Estimates for ideal, clean interfaces

With ML-predicted r2SCAN+rVV10, we obtain for Cd2GeAs4 (001) covered by cubic boron nitride (110) a work of interfacial separation of 0.4 J/m^2.

Calculations on Fm-3m PrH2(110) on Fm-3m TiC(100) with ML-predicted r2SCAN+rVV10 yield a work of interfacial separation of 1.6 J/m^2.

Calculations on Na2PtO2 (001) covered by dimolybdenum nitride (001) with ML-predicted r2SCAN+rVV10 (remark: this method failed a lab check: work of separation) yield a work of interfacial separation of 1.2 J/m^2.

With ML-predicted r2SCAN+rVV10, we obtain for beryllium silicon nitride (100) covered by tantalum diantimonide (20-1) (remark: this method failed a lab check: work of separation) a work of interfacial separation of 1.5 J/m^2.

Calculations on Ti3B4 (001) covered by TmTl (110) with ML-predicted r2SCAN+rVV10 yield a work of interfacial separation of 2.5 J/m^2.

With ML-predicted r2SCAN+rVV10, we obtain for neodymium oxysulfide (0001) covered by palladium monosilicide (101) (remark: this method failed a lab check: work of separation) a work of interfacial separation of 1.1 J/m^2.

With ML-predicted r2SCAN+rVV10, we obtain for P63mc GaN(11-20) on C2/c LaNbO4(010) a work of interfacial separation of 1.7 J/m^2.

Calculations on Pmc21 AlGaN2(100) [wurtzite (11-20)] on P-4m2 Si3Ge(112) [diamond structure (110)] with ML-predicted r2SCAN+rVV10 yield a work of interfacial separation of 2.4 J/m^2.

With ML-predicted r2SCAN+rVV10, we obtain for Ni5Ge3 (110) covered by Pd7Se4 (100) a work of interfacial separation of 2.8 J/m^2.

With ML-predicted r2SCAN+rVV10, we obtain for Mg(0001) on RuO2(110) (rutile structure) (remark: this method has passed no lab check, and failed one on pairs that react) a work of separation (WoS) of 3.3 J/m^2.

Calculations on PrHg (110) covered by thulium (10-10) with ML-predicted r2SCAN+rVV10 yield a work of interfacial separation of 2 J/m^2.

With ML-predicted r2SCAN+rVV10, we obtain for tungsten carbide (10-10) covered by PtSn (10-10) a work of interfacial separation of 2 J/m^2.

With ML-predicted r2SCAN+rVV10, we obtain for Cu2SnTe3 (010) covered by titanium disilicide (111) [Fddd] a work of interfacial separation of 0.9 J/m^2.

Calculations on Pm (0001) covered by holmium (0001) with ML-predicted r2SCAN+rVV10 yield a work of interfacial separation of 2.2 J/m^2.

Calculations on nickel monosilicide (001) covered by technetium (10-11) with ML-predicted r2SCAN+rVV10 yield a work of interfacial separation of 4.7 J/m^2.

Calculations on lead telluride (100) covered by palladium (110) with ML-predicted r2SCAN+rVV10 (remark: this method failed a lab check: work of separation) yield a work of interfacial separation of 2.1 J/m^2.

Calculations on tungsten diboride (0001) covered by lead (100) with ML-predicted r2SCAN+rVV10 yield a work of interfacial separation of 2.5 J/m^2.

Calculations on nickel carbide (10-14) covered by lithium (100) with ML-predicted r2SCAN+rVV10 yield a work of interfacial separation of 3.1 J/m^2.

Calculations on platinum disulfide (0001) covered by lead bromide (001) with ML-predicted r2SCAN+rVV10 yield a work of interfacial separation of 0.2 J/m^2.

Calculations on vanadium phosphide (10-10) covered by rhodium (111) with ML-predicted r2SCAN+rVV10 yield a work of interfacial separation of 4 J/m^2.

With ML-predicted r2SCAN+rVV10, we obtain for SrAgP (0001) covered by hexagonal cobalt (0001) (remark: this method failed a lab check: work of separation) a work of interfacial separation of 2.3 J/m^2.

With ML-predicted r2SCAN+rVV10, we obtain for Cmce Ga(111) on Pm-3m ErMg(110) a work of interfacial separation of 2.4 J/m^2.

Calculations on gold(I) bromide (001) covered by Nb4N5 (100) with ML-predicted r2SCAN+rVV10 (remark: this method failed a lab check: work of separation) yield a work of interfacial separation of 1.2 J/m^2.

With ML-predicted r2SCAN+rVV10, we obtain for boron subphosphide (10-11) covered by zinc gallate (110) a work of interfacial separation of 2.2 J/m^2.

With ML-predicted r2SCAN+rVV10, we obtain for BaB2Se6 (001) covered by vanadium nitride (100) (remark: this method failed a lab check: work of separation) a work of interfacial separation of 0.5 J/m^2.

Calculations on Ti(0001) on OsO2(110) (rutile structure) with ML-predicted r2SCAN+rVV10 (remark: this method has passed no lab check, and failed one on pairs that react) yield a work of separation (WoS) of 6.4 J/m^2.

Calculations on NiAl(110) on WO2(111) (tugarinovite structure) with ML-predicted r2SCAN+rVV10 (remark: this method has passed no lab check, and failed one on pairs that react) yield a work of separation (WoS) of 2 J/m^2.

With ML-predicted r2SCAN+rVV10, we obtain for Fd-3m YNi2(110) on I4/mmm In(101) a work of interfacial separation of 2.6 J/m^2.

Calculations on tantalum borate (100) covered by zirconium (0001) with ML-predicted r2SCAN+rVV10 (remark: this method failed a lab check: work of separation) yield a work of interfacial separation of 3 J/m^2.

Calculations on phosphorus (010) covered by NdZn (111) with ML-predicted r2SCAN+rVV10 (remark: this method failed a lab check: work of separation) yield a work of interfacial separation of 2.1 J/m^2.

With ML-predicted r2SCAN+rVV10, we obtain for hafnium (0001) covered by Nb3S4 (10-10) a work of interfacial separation of 2.7 J/m^2.

Calculations on tantalum monoboride (010) covered by molybdenum digermanide (100) with ML-predicted r2SCAN+rVV10 yield a work of interfacial separation of 4.1 J/m^2.